These calculated values have been blurred a little, so none is exact.

For the junction between β-Ga2O3 and β-(Al0.625Ga0.375)2O3, coherently strained to (010)-oriented β-Al0.75Ga1.25O3, approximate dielectric-dependent hybrid+SOC gives the electron barrier from β-Ga2O3 into β-Al1.25Ga0.75O3 as 1.5 eV.
For the junction between gallium arsenide and InGaP (In fraction 0.1875), coherently strained to (001)-oriented GaAs, the electron barrier from GaAs into In0.1875Ga0.8125P expected from approximate HSE06+SOC is about 0.18 eV.
As for InP/In0.3125Ga0.6875As on In0.4375Ga0.5625As(001), the electron barrier from InP into In0.3125Ga0.6875As with approximate HSE06+SOC comes out at -0.3 eV.
Using approximate HSE06+SOC, we find that the electron barrier from ZnO into Mg0.1875Zn0.8125O for ZnO/Mg0.1875Zn0.8125O on GaN(10−10) is 0.16 eV.
